Estimates, from a fitted model

Columns: ML-estimated band-gap energy [eV]; ML-estimated thermal conductivity κ [W/(m K)]; ML-estimated bulk modulus K [GPa]; ML-estimated enthalpy of formation from the elements [eV per atom]; ML-estimated mean atomic volume [Å³/atom]
PSI: 2.31, 2.0, 13, -0.18, 29.2
Na6Ge0.97Mg0.03S4: 2.90, 1.3, 30, -1.14, 22.6
Sr2VO3(AsO4): 3.37, 1.9, 63, -2.67, 14.58
Ho1.92Tm0.08O3: 5.37, 6.5, 150, -3.91, 14.84
MnP2: 0.38, 14, 140, -0.46, 13.29
KCd4Ga5Se9.6Te2.4: 2.04, 0.9, 32, -0.74, 27.7
CsTi2Li5Se7: 1.91, 1.1, 19, -1.34, 25.5
CsO7SbSe2: 4.32, 1.7, 29, -1.37, 16.87
Pb2Ge(AsSe3)2: 1.05, 0.50, 35, -0.30, 26.1
KRb(PSe4)2: 2.29, 0.74, 14, -0.54, 29.7
TiSe0.66S1.34: 0.43, 3.5, 44, -1.38, 20.1
CaAs1.9P0.1O6: 5.16, 7.6, 120, -2.08, 11.46
Cd3Te2F2: 2.03, 1.0, 47, -1.29, 22.6
R-3 Gd4Ti3S6O6: 1.46, 1.9, 110, -2.82, 16.38
Li2Ga2GeO6: 5.19, 6.3, 90, -2.24, 11.26
Cu1.93Zn0.98Si0.33Ge0.7Se4: 1.51, 2.1, 69, -0.46, 21.6
P-42m Ga1.76Al0.24FeSe4: 1.69, 3.0, 48, -0.68, 23.5
K5Cu2As3Se9: 1.50, 0.8, 19, -0.71, 28.7
Eu0.99Sr0.01H2: 1.82, 3.5, 40, -0.69, 14.19
VBO4: 2.96, 11, 34, -2.42, 11.98
Bi1.69Sb0.31S3: 1.24, 0.70, 36, -0.31, 25.0
TiPtIr0.014Bi0.014O3: 1.39, 5.7, 210, -2.01, 10.90
ZnGe0.75Cu2Sn0.25S4: 1.95, 3.0, 80, -0.57, 19.05
Mn0.38Zn0.62SiN2: 3.90, 10, 190, -1.02, 10.87
Tl4Ag6S5: 1.26, 0.31, 33, -0.23, 22.7
R-3m AgTbS2: 2.32, 1.0, 64, -1.54, 22.2
AlH11Br2O6: 5.82, 1.4, 20, -1.29, 11.33
AgTbSiS4: 2.98, 0.9, 54, -1.27, 21.5
K2Sm2Sb2Se9: 1.40, 0.78, 28, -1.13, 28.6
Cs2Ga2Sb5: 0.69, 1.1, 22, -0.37, 36.2
HoAgSe2: 1.80, 0.9, 56, -1.36, 24.7
Tl3.92Ag0.08PbS3: 0.95, 0.53, 24, -0.37, 27.3